Estimates from a network trained on simulations for possibly hypothetical materials.

* orthorhombic BaAlGe4O3N5 (Cmc21, orthorhombic): ML-DFT-r2SCAN electronic contribution to the dielectric constant 3.9
* monoclinic Cu2MnSnTeSe3 (Cm, monoclinic): ML-DFT-HSE06 electronic contribution to the dielectric constant 9
* tetragonal Zr3GeO8 (I-42m, tetragonal): ML-DFT-r2SCAN optical dielectric constant calculated with r2SCAN 4.8
* monoclinic Fe6Cu3MoAuO12 (Pc, monoclinic): ML-r2SCAN+U and HSE06 electronic contribution to the dielectric constant 6.3
* Zn4Te2SeS (P-4m2): ML-DFT-r2SCAN optical dielectric constant calculated with r2SCAN 6.9
* trigonal Ba2TeBr2 (P-3m1, trigonal): ML-DFT-HSE06 electronic contribution to the dielectric constant 3.9
* triclinic PbIr(OH)2F3 (P-1, triclinic): ML-DFT-HSE06 electronic contribution to the dielectric constant 3.7
* MgNbRhZn (F-43m): ML-DFT-r2SCAN optical dielectric constant calculated with r2SCAN 28
* BaSr4O5 (C2/c): ML-DFT-HSE06 electronic contribution to the dielectric constant 3.4
* trigonal Mg2SiO4 (P-3m1, trigonal): ML-DFT-r2SCAN optical dielectric constant calculated with r2SCAN 2.7
* rhombohedral MgPr2SnO6 (R3, rhombohedral): ML-DFT-HSE06 electronic contribution to the dielectric constant 4.0
* trigonal Ba2TeI2 (P-3m1, trigonal): ML-DFT-r2SCAN optical dielectric constant calculated with r2SCAN 4.0
* orthorhombic CuNiVO4 (Cmcm, orthorhombic): ML-DFT-r2SCAN electronic contribution to the dielectric constant 6.8
* orthorhombic Zn2NF (Pna21, orthorhombic): ML-DFT-r2SCAN electronic contribution to the dielectric constant 3.6
* Ag4BiF7 (P4/ncc): ML-DFT-r2SCAN optical dielectric constant calculated with r2SCAN 3.5
* monoclinic ordered Sr2.625Ca0.375SnO4 (P21, monoclinic): ML-DFT-r2SCAN optical dielectric constant calculated with r2SCAN 4.3